ML estimates for materials that may not exist (not simulated directly).

ML-r²SCAN run on Ni2Sn4Sr (space group Fddd, no. 70) finished: electrical resistivity at 300 K = 37.2 μΩ cm
ML-r²SCAN run on LaN4Zr2 (space group Pnma, no. 62) finished: electrical resistivity at 300 K = 112 μΩ cm
ML-GGA-PBEsol run on CuGe2PdSc2 (space group P2/c, no. 13) finished: electrical resistivity at 300 K = 44.4 μΩ cm
ML-GGA-PBEsol run on WZn2 (space group P6/mmm, no. 191) finished: electrical resistivity at 300 K = 18.2 μΩ cm